Estimates, from a fitted model

For each compound: ML-estimated bulk modulus [GPa]; ML-estimated linear thermal expansion coefficient [10⁻⁶/K]; ML-estimated enthalpy of formation [eV/atom]
Nd<sub>2</sub>Si<sub>2</sub>Zn<sub>15</sub> | 80, 18, -0.29
MoPbS<sub>2.4</sub>O<sub>1.6</sub> | 40, 15, -1.00
CCoV<sub>2</sub> | 230, 8, -0.38
LaRu<sub>4</sub>Si<sub>12</sub> | 170, 9, -0.49
Mo<sub>2</sub>N<sub>2</sub>Zn | 230, 9, -0.38
BGeS<sub>4</sub>Tl<sub>3</sub> | 22, 19, -0.42
KNdO<sub>2</sub> (space group R-3m) | 76, 14, -2.93
Co<sub>3</sub>NRh | 210, 11, -0.06
CoLaPS | 90, 13, -1.48
Fe<sub>0.72</sub>Mn<sub>0.28</sub> | 140, 12, 0.00
O<sub>3</sub>ScTm | 180, 9, -3.94
In6Cu7 | 80, 19, -0.06
Ni0.02Ti0.98O2 | 210, 7.1, -3.24
Ir<sub>2</sub>La<sub>4</sub>O<sub>9</sub> | 140, 10, -2.80
Be<sub>2.99</sub>Y<sub>0.01</sub>Sb<sub>2</sub> | 66, 16, -0.03
AsNNb<sub>2</sub> | 230, 7.4, -0.92